Values estimated by a neural network for real and hypothetical materials (not first-principles results)

Compound & Functional & Remark & Average cation coordination number \\
\hline
amorphous Hf73Ta17Te10 oxide & ML-r²SCAN+rVV10 & a learned potential made the glass & 6.1 \\
amorphous Zr58Ti42 oxynitride with 50% N & ML-r²SCAN+rVV10 & a learned potential made the glass & 5.7 \\
amorphous Sn72Zn15Hf7Ga6 oxide & ML-r²SCAN+rVV10 & a learned potential made the glass & 5.7 \\
amorphous Zr57Ta30Y13 oxide & ML-r²SCAN+rVV10 & a learned potential made the glass & 6.4 \\
amorphous Ag54In24Sr22 oxide & ML-r²SCAN+rVV10 & a learned potential made the glass & 5.1 \\
amorphous Al0.59Ti0.32Ta0.09O1.75 & ML-r²SCAN+rVV10 & a learned potential made the glass & 5.1 \\
amorphous indium zinc tin oxide (Zn/(In+Zn+Sn) = 0.25, Sn/(In+Zn+Sn) = 0.21) & ML-r²SCAN+rVV10 & a learned potential made the glass & 5.4 \\
amorphous Ta0.61Zr0.21Y0.09Si0.09O2.26 & ML-r²SCAN+rVV10 & a learned potential made the glass & 5.8 \\
amorphous Sn0.4Nb0.33Hf0.27O2.17 & ML-r²SCAN+rVV10 & a learned potential made the glass & 5.9 \\
amorphous Zn71Si17W12 oxide & ML-r²SCAN+rVV10 & a learned potential made the glass & 4.3 \\
amorphous B61Au39 oxide & ML-r²SCAN+rVV10 & a learned potential made the glass & 4.0 \\
amorphous silicon titanium aluminum oxynitride (Si0.57Ti0.31Al0.12O1.34N0.4) & ML-r²SCAN+rVV10 & a learned potential made the glass & 4.3 \\